- CoSnNbO₆ (cobalt tin niobium oxide) (space group P2₁2₁2), T/K = 300: ML-r2SCAN+U isotopically pure lattice thermal conductivity 10.8 W/(m K)